Neural-network predictions for possibly hypothetical materials:

When a (010)-oriented surface of orthorhombic Ag<sub>2</sub>MgSiS<sub>4</sub> (#31) is calculated with ML-r2SCAN, the r²SCAN adsorption energy of F is 0.8 eV. When monoclinic Sc<sub>8</sub>MnAl<sub>12</sub>Ru<sub>3</sub> (#12) is calculated with ML-r2SCAN, the estimated band gap is 0.0 eV. We ran ML-r2SCAN with HSE06 band edges on substitutional niobium on the hafnium site (Nb<sub>Hf</sub>) in cubic HfOS (#198) (remark: further charges may be stable) and found that its (0/−1) charge transition level above the VBM is 2.6 eV. When the gallium arsenide/In<sub>0.5625</sub>Al<sub>0.4375</sub>As<sub>0.875</sub>Sb<sub>0.125</sub> heterojunction, strained to In<sub>0.25</sub>Ga<sub>0.75</sub>As (001) is calculated with ML-HSE06 + SOC (remark: this method failed a lab check), the valence band step from In<sub>0.5625</sub>Al<sub>0.4375</sub>As<sub>0.875</sub>Sb<sub>0.125</sub> to GaAs is 0.0 eV. When AlP/Ge on AlAs(001) is calculated with ML-HSE06 + SOC (remark: this method failed a lab check), the conduction band step from AlP to Ge is 0.4 eV. When orthorhombic Fr<sub>2</sub>Pd<sub>3</sub>Se<sub>4</sub> (#69) is calculated with ML-r2SCAN, the enthalpy of formation is -0.9 eV/atom. We ran ML-r2SCAN+rVV10 on orthorhombic Li<sub>2</sub>Ca<sub>2</sub>AlAu (#26) and found that its shear modulus is 14 GPa. We ran ML-r2SCAN on monoclinic Ni<sub>2</sub>SnTe<sub>2</sub>Se (#4) and found that its plasma frequency ω<sub>p</sub> is 2.2 eV.